Estimated by a model fitted to DFT

| crystal | case | method | remark | transition level ε(+3/+2) measured down from the CBM [eV] |
|---|---|---|---|---|
| bixbyite indium oxide | Ca atom occupying an In lattice site next to a N atom occupying an O lattice site | estimated HSE06 | shallow levels aren't counted | 1.37 |